These calculated values have been blurred a little, so none is exact.

For the conduction band step from the substrate to the film of C2/c Ta2O5(100) on Cmc21 Si2N2O(100), approximate r²SCAN+rVV10 with HSE06 band edges yields -2.70 eV.
At the approximate r²SCAN+rVV10 with HSE06 band edges level, the conduction band step from the substrate to the film for P63/mmc YSF(10-10) on Ibam SiSe2(010) is -0.29 eV.
Approximate r²SCAN+rVV10 with HSE06 band edges conduction band step from the substrate to the film for C2/m CuNbO3(110) on C2/c Y2SiO5(10-1): about -2.7 eV.
The conduction band step from the substrate to the film for a RbDyO2(10-14)/SiO2(110) [I-42d] stack (remark: 4f levels left out), according to approximate r²SCAN+rVV10 with HSE06 band edges, is 0.3 eV.
Within approximate r²SCAN+rVV10 with HSE06 band edges, the conduction band step from the substrate to the film for a Ba2ZrS4(001)/Ca2Si(001) stack comes to about -1.20 eV.
For a system consisting of a Te2O5(10-1)/BaSe3(101) stack, the approximate r²SCAN+rVV10 with HSE06 band edges conduction band step from the substrate to the film is about -0.72 eV.
Based on approximate r²SCAN+rVV10 with HSE06 band edges, the conduction band step from the substrate to the film for a BiFeO3(11-20)/AlSb(110) stack is estimated at -0.75 eV.
Entry for a HfGeO4(001)/Ba2ZrS4(001) stack: approximate r²SCAN+rVV10 with HSE06 band edges conduction band step from the substrate to the film = about 2.2 eV.
The entry for a Ge4As2Te7(0001)/PbF2(111) stack records the approximate r²SCAN+rVV10 with HSE06 band edges conduction band step from the substrate to the film as about -2.30 eV.
For Pm-3m TlBr(110) on P-3m1 La2O3(0001), approximate r²SCAN+rVV10 with HSE06 band edges gives the conduction band step from the substrate to the film as -2.82 eV.
Note on a Pr2O2S(01-11)/MgCN2(01-12) stack (remark: 4f levels left out): conduction band step from the substrate to the film with approximate r²SCAN+rVV10 with HSE06 band edges is about -0.04 eV.
